# ML estimates for known or invented materials (not simulated directly)

Sc5GaBa7 [Cmcm, #63] by ML-r²SCAN+rVV10 -> formation energy per atom 0.02 eV/atom
Ga2GeS4 [Pnma, #62] by ML-r2SCAN meta-GGA -> static relative permittivity 13.5
amorphous Ge16As11Se55Te18 by ML-r²SCAN+D3 (remark: a learned potential made the glass) -> ΔE_f -0.06 eV/atom
barium aluminum oxide [Cm, #8] by ML-r²SCAN+U -> B_0 87 GPa
ScGa3N4 [Cm], Mg on Ga's site, in the growth that favours it most by ML-r²SCAN with HSE06 band edges (remark: further charges may be stable) -> ΔH_f (E_F = E_VBM + E_g/2) 0.65 eV
Bi-doped Ag at 450 K by ML-r2SCAN meta-GGA -> grain-boundary segregation free energy ΔG_seg -0.36 eV
Mo2NiLi2O8 [P-1, #2] by ML-r²SCAN+U, with HSE06's ε∞ -> static relative permittivity 10.9
amorphous Ge39Ta34Zn27 oxide by ML-r2SCAN meta-GGA (remark: a learned potential made the glass) -> zero-frequency dielectric constant 12.2
CaTmAl4Cu9 [P2221] by ML-r2SCAN meta-GGA -> shear modulus 54 GPa
amorphous aluminum tellurium silicon oxynitride (Te/(Al+Te+Si) = 0.32, Si/(Al+Te+Si) = 0.27, N/(N+O) = 0.09) by ML-r²SCAN+rVV10 (remark: a learned potential made the glass) -> density (d) 3.83 g/cm³
hexagonal Zn(0001)/cubic ScAs(100) interface by ML-r²SCAN+rVV10 (remark: this method failed a lab check) -> work of separation 0.91 J m-2
amorphous Zr0.7Cu0.22Si0.08 (2.085 g/cc) by ML-r²SCAN+rVV10 (remark: a learned potential made the glass) -> energy of formation -0.07 eV/atom